Machine-learning estimates for possibly hypothetical materials (not calculations)

Calculations on the (110) surface of Sr2MnScO5 (Ima2) (from the bulk band edges) with ML-r²SCAN+U yield an ionization energy of 3.69 eV.
Calculations on the (210) surface of Rb2Mo3O10 (C2/c) (from the bulk band edges) with ML-HSE yield an ionization energy of 8.46 eV.
With ML-HSE, we obtain for the (0001) facet of Cs$_3$As$_4$P$_3$ (R3) (from the bulk band edges) an ionization energy of 3.28 eV.
Calculations on the (111) facet of WCa$_3$O$_6$ (C2/m) (from the bulk band edges) with ML-r²SCAN yield an ionization energy of 6.26 eV.
With ML-r²SCAN, we obtain for the (10-1) surface of BaCuSbOSe2 (P21/m) (from the bulk band edges) an ionization energy of 4.28 eV.
Calculations on the (001) facet of Cr$_2$Ba$_2$FrF$_{11}$ (I4/mmm) (from the bulk band edges) with ML-HSE yield an ionization energy of 7.11 eV.
Calculations on the (101) facet of In$_2$DyGdO$_6$ (P4/nmm) (from the bulk band edges) with ML-r²SCAN+U (remark: 4f levels left out) yield an ionization energy of 5.71 eV.
With ML-r²SCAN, we obtain for the (100) surface of La2SnS4 (Pnma) (from the bulk band edges) an ionization energy of 5.27 eV.